Ni7BeGe in Cm, (001) surface | ML-RPBE | adsorption energy of Cl by RPBE -1.0 eV
Pt₆CoGe(021) slab in Fmmm | ML-RPBE | adsorption energy of O by RPBE 1.1 eV
Ag₁₉Zn₂₁(110) slab in P1 | ML-RPBE | adsorption energy of H by RPBE 0.2 eV
Ga₂Nb₄CaSr₈GeO₂₄(001) slab in P1̄ | ML-BEEF-vdW, on RPBE's structures | adsorption energy of OH by BEEF-vdW 0.9 eV
GaZr₈Si₁₂As₃(221) slab in P4̄3m | an ML model of the study of adsorption in HSE06 (starting from r²SCAN's structures) | adsorption energy of N by HSE06 -1.1 eV
Te₃OS₃(011̄5) slab in R3̄ | ML-DFT-r2SCAN | adsorption energy of H by r2SCAN -0.2 eV
PdTe₅(001) slab in Cmmm | ML-RPBE | adsorption energy of H by RPBE 0.5 eV
Ti4Ni2Pt3 in Cmmm, (151) surface | ML-RPBE | adsorption energy of H by RPBE -0.7 eV
pyrochlore Mn₂Sc₂O₇(211) slab | ML-RPBE | adsorption energy of C by RPBE 2.6 eV
Gd2Zn6Ge3 in P-62m, (30-32) surface | ML-DFT-r2SCAN | adsorption energy of H2O by r2SCAN -0.9 eV
SnMg₃Sc₄(0001) slab in R3̄m | ML-RPBE | adsorption energy of O by RPBE -3.2 eV
ordered HfAlTe₂Mo₀.₅W₀.₅(101̄0) slab in P3̄ | ML-RPBE | adsorption energy of Cl by RPBE -1.5 eV
Pt₂Sr₃(0001) slab in R3̄ | ML-RPBE | adsorption energy of H by RPBE -0.5 eV
BaHf3O7 in P21/m, (100) surface | ML-DFT-r2SCAN | adsorption energy of H by r2SCAN 1.2 eV
Fe₂Mg₂O₅(100) slab in Ima2 | ML-RPBE | adsorption energy of OH by RPBE 0.2 eV
Rh₂NiSe₄(121) slab in Pmm2 | ML-DFT-r2SCAN | adsorption energy of Cl by r2SCAN -0.4 eV
Ga₄V₂Sc(101) slab in I4/mmm | ML-BEEF-vdW, on RPBE's structures | adsorption energy of N by BEEF-vdW -0.9 eV
CoZn₃MgLa₂K₂(112̄0) slab in P3̄m1 | an ML model of the study of adsorption in HSE06+D4 (starting from r²SCAN+rVV10's structures) | adsorption energy of H by HSE06+D4 -0.7 eV
Ru₃B(001) slab in Pnma | ML-RPBE | adsorption energy of H by RPBE -0.6 eV
In₃K₂LiO₆(101̄4) slab in P3̄m1 | an ML model of the study of adsorption in HSE06 (starting from r²SCAN's structures) | adsorption energy of CO by HSE06 -0.7 eV
AuCAs in P2/m, (001) surface | ML-DFT-r2SCAN | adsorption energy of F by r2SCAN 0.5 eV
Cd₁₂Ga₂Au₆Pd₅Rh₂(010) slab in Cmmm | an ML model of the study of adsorption in HSE06+D4 (starting from r²SCAN's structures) | adsorption energy of O by HSE06+D4 2.4 eV
ordered W₀.₅Mo₀.₅Ga₂(110) slab in P4/mmm | ML-RPBE | adsorption energy of H by RPBE -0.3 eV
GaSi₄As(112̄1) slab in P6₃mc | an ML model of the study of adsorption in HSE06 (starting from r²SCAN+rVV10's structures) | adsorption energy of H by HSE06 -0.7 eV